Approximate values from a learned model (not first-principles results)

We ran ML-r2SCAN on Sr2GeO3 (Pbcn) and found that its estimated band-gap energy is 3.15 eV. We ran ML-r2SCAN on Pr2O2S (P-3m1) and found that its mh* is 1.30 m₀. When Ga4V4Sn3 (I4/mmm) is calculated with ML-r2SCAN, the bulk modulus B0 is 94 GPa. We ran ML-r2SCAN+D3 on Ge30Si12Sb11S47 glass (remark: a learned potential made the glass) and found that its estimated Eg excluding tail states is 1.62 eV. When Mg0.58Si0.42O1.198N0.148 glass is calculated with ML-r2SCAN (remark: a learned potential made the glass), the estimated energy gap including band tails is 3.51 eV. When CuCl2 (Pbca) is calculated with ML-r2SCAN, the mh* is 5.4 m₀. When a film of h-YInO3(10-10) on trigonal Mg3Nb6O11(01-12) is calculated with ML-r2SCAN+rVV10 with HSE06 band edges, the VBO (YInO3 − Mg3Nb6O11) is -3.12 eV. When the β-Al1.5In0.25Ga0.25O3/β-AlIn0.25Ga0.75O3 interface, pseudomorphic on β-Ga2O3(010) is calculated with an ML model of a dielectric-dependent hybrid + SOC (remark: this method failed a lab check), the VBO (β-Al1.5In0.25Ga0.25O3 − β-AlIn0.25Ga0.75O3) is -0.11 eV. We ran ML-r2SCAN+U on Ca10Mg3Mn4Fe9O28 (P-1) and found that its estimated band-gap energy is 1.73 eV. We ran ML-r2SCAN+rVV10 with HSE06 band edges on Pm-3m YMg(100) on R-3m RbLaS2(0001), fit 2 (remark: this method failed a lab check) and found that its n-type barrier height is 2.61 eV. We ran an ML model of a dielectric-dependent hybrid + SOC on the PbZr0.75Ti0.25O3/KNbO3 interface, pseudomorphic on YInO3(001) (remark: this method failed a lab check) and found that its VBO (PbZr0.75Ti0.25O3 − KNbO3) is 0.76 eV. When a (103)-oriented surface of NiRh3Pt2 (P4/mmm) is calculated with ML-r2SCAN, the WF is 5.17 eV. We ran ML-r2SCAN+rVV10 on 83.5Ga2O3–16.5SnO2 glass (mol%) (remark: a learned potential made the glass) and found that its Young's modulus (Y) is 123 GPa. When 60.3TiO2–19.2Ta2O5–9La2O3–11.5BaO glass (mol%) is calculated with ML-r2SCAN+rVV10 (remark: a learned potential made the glass), the mass density is 5.83 g/cc. When Ag2CrCl4 (C2/c) is calculated with ML-r2SCAN+U (remark: without LO-TO splitting), the highest phonon wavenumber at q = 0 (without LO–TO splitting) is 300 cm⁻¹. We ran ML-r2SCAN on a (100)-oriented surface of CdTa2N4 (Fd-3m) (from the bulk band edges) and found that its ionization potential is 5.04 eV.